Surrogate-model predictions

compound	theory	remark	interfacial work of separation [J/m2]
orthorhombic Hf$_{3}$AlN(001)/monoclinic Co$_{2}$Al$_{9}$(001)	ML-estimated r²SCAN+rVV10	-	3.2
P63/m Nb3S4(10-10) on I41/amd Sn(101)	ML-estimated r²SCAN+rVV10	-	1.5
P-3m1 TiTe2(0001) on Fm-3m K2PdCl6(111)	ML-estimated r²SCAN+rVV10	this method failed a lab check: work of separation	0.2
tetragonal PaAs$_{2}$(001)/rhombohedral NaHoS$_{2}$(10-14)	ML-estimated r²SCAN+rVV10	this method failed a lab check: work of separation	1.1
tetragonal NbPd$_{3}$(001)/rock-salt PaAs(100)	ML-estimated r²SCAN+rVV10	-	3.8
Pm-3m TmTl(111) on P63/mmc K3Sb(0001)	ML-estimated r²SCAN+rVV10	this method failed a lab check: work of separation	0.7
trigonal ZrTe$_{2}$(0001)/monoclinic In$_{2}$Ge$_{2}$O$_{7}$(111)	ML-estimated r²SCAN+rVV10	this method failed a lab check: work of separation	0.3
hexagonal TiB$_{2}$(0001)/B2 TbMg(111)	ML-estimated r²SCAN+rVV10	-	4.2
tetragonal YSi$_{2}$(001)/tetragonal LaCuOS(102)	ML-estimated r²SCAN+rVV10	this method failed a lab check: work of separation	1.5
C15 YRh$_{2}$(111)/orthorhombic Al$_{4}$CO$_{4}$(110)	ML-estimated r²SCAN+rVV10	this method failed a lab check: work of separation	2
P4/mmm PdHg(110) on P63/mmc LaSeF(0001)	ML-estimated r²SCAN+rVV10	this method failed a lab check: work of separation	1
hexagonal YGa$_{2}$(0001)/cubic ScPt$_{3}$(111)	ML-estimated r²SCAN+rVV10	-	3.4
hexagonal Pd$_{2}$Ge(10-10)/tetragonal Na$_{2}$HgO$_{2}$(001)	ML-estimated r²SCAN+rVV10	this method failed a lab check: work of separation	0.9
Mo-terminated MoB$_{2}$(0001) covered by Ba(110)	ML-estimated r²SCAN+rVV10	this method has passed no lab check, and failed one on pairs that react	2
trigonal IrGe$_{4}$(10-10)/orthorhombic Y$_{3}$TaO$_{7}$(110)	ML-estimated r²SCAN+rVV10	this method failed a lab check: work of separation	1.6
cubic ZrRu(100)/hexagonal Nb$_{2}$AlC(10-10)	ML-estimated r²SCAN+rVV10	-	3.1
Pm-3m NdCd(110) on Fm-3m KH(110)	ML-estimated r²SCAN+rVV10	this method failed a lab check: work of separation	1.1
bcc K(100)/orthorhombic K$_{2}$Se$_{3}$(010)	ML-estimated r²SCAN+rVV10	this method failed a lab check: work of separation	1.4
P4/mmm Sr2Nb5O9(001) on P4/mmm NbRu(101)	ML-estimated r²SCAN+rVV10	-	2.2
cubic ScPtSb(110)/tetragonal ZrO$_{2}$(100)	ML-estimated r²SCAN+rVV10	-	1.5
hcp Er(10-10)/orthorhombic ScGe$_{2}$(010)	ML-estimated r²SCAN+rVV10	-	3.2
cubic TmAu(111)/cubic BaSnO$_{3}$(100)	ML-estimated r²SCAN+rVV10	this method failed a lab check: work of separation	3.3
rhombohedral NiS(11-20)/tetragonal Pd$_{4}$S(100)	ML-estimated r²SCAN+rVV10	-	2.2
LiYF$_{4}$(101) covered by CuAu(101)	ML-estimated r²SCAN+rVV10	this method failed a lab check: a work of adhesion's change between two substrates	0.5